Estimates for ideal, clean interfaces

P63/mmc Nb2AlC(0001) on Pbcm TlF(100)
functional: ML-estimated r2SCAN+rVV10
remark: this method failed a lab check: work of separation
work per unit area to separate the interface into two free surfaces: 1.1 J/m^2